interface between LaPb<sub>3</sub> and 6H-SiC(0001) by ML-r²SCAN with HSE06 band edges (remark: this method failed a lab check) => hole Schottky barrier 1.9 eV
IrSn2 on Si(001) by ML-r²SCAN with HSE06 band edges (remark: this method failed a lab check) => hole Schottky barrier 0.4 eV